These calculated values have been blurred a little, so none is exact.

Applied to tetragonal tin dioxide (110)/wurtz-stannite AgCd2GaS4(100), approximate r²SCAN+rVV10 with HSE06 band edges gives the ΔEc (SnO2 relative to AgCd2GaS4) as -1.29 eV.
The approximate r²SCAN+rVV10 with HSE06 band edges result for the ΔEc (Hg3S2Cl2 relative to TbNiSb) of cubic Hg3S2Cl2(100)/cubic TbNiSb(100) (remark: 4f levels left out) is -0.1 eV.
System: P63/mmc WS2(0001) on R-3m RbLaS2(0001); functional: approximate r²SCAN+rVV10 with HSE06 band edges; ΔEc (WS2 relative to RbLaS2): -3.41 eV.
The ΔEc (Ca3SiO relative to PbCl2) obtained with approximate r²SCAN+rVV10 with HSE06 band edges for orthorhombic Ca3SiO(100)/orthorhombic lead chloride (100) is about 0.3 eV.
For trigonal SrZn2P2(0001)/cubic aluminum arsenide (111)A, the ΔEc (SrZn2P2 relative to AlAs) at the approximate r²SCAN+rVV10 with HSE06 band edges level of theory is about -0.5 eV.
Using approximate r²SCAN+rVV10 with HSE06 band edges, we find that the ΔEc (NaCl relative to SiO2) for cubic sodium chloride (110)/trigonal silica(10-10) is -0.91 eV.
We consider orthorhombic calcium orthostannate (010)/rhombohedral molybdenum disulfide (0001), for which the approximate r²SCAN+rVV10 with HSE06 band edges ΔEc (Ca2SnO4 relative to MoS2) is 2.33 eV.
The table lists the approximate r²SCAN+rVV10 with HSE06 band edges ΔEc (ZnSe relative to InF3) for cubic zinc selenide (110)/rhombohedral indium fluoride (01-12) as 0.6 eV.
We report the approximate r²SCAN+rVV10 with HSE06 band edges ΔEc (SiC2N4 relative to ScPdSb) for cubic SiC2N4(110)/cubic ScPdSb(110) as about 3.19 eV.
Based on approximate r²SCAN+rVV10 with HSE06 band edges, the ΔEc (Ge relative to Al2O3) for Fd-3m Ge(100) on C2/m Al2O3(100) is estimated at -3.5 eV.
Within the approximate r²SCAN+rVV10 with HSE06 band edges approximation, the ΔEc (LiNbO2 relative to MgAl2O4) for P63/mmc LiNbO2(0001) on Fd-3m MgAl2O4(111) takes the value -2.8 eV.
The approximate r²SCAN+rVV10 with HSE06 band edges data give the ΔEc (AlGaAs2 relative to NaN3) for tetragonal AlGaAs2(001) [zincblende (100)]/β-NaN3(01-12) as about -1.27 eV.
The table lists the approximate r²SCAN+rVV10 with HSE06 band edges ΔEc (Ge relative to KMgF3) for cubic germanium(100)/cubic potassium magnesium fluoride (100) as -3.8 eV.
In this work, the ΔEc (Sb2Te3 relative to GeO2) for rhombohedral antimony telluride (0001)/tetragonal germanium dioxide (100) at the approximate r²SCAN+rVV10 with HSE06 band edges level is about 0.91 eV.
The predicted ΔEc (Ba2HfS4 relative to CdAs2O6) for I4/mmm Ba2HfS4(001) on P-31m CdAs2O6(10-12), using approximate r²SCAN+rVV10 with HSE06 band edges, is -0.9 eV.
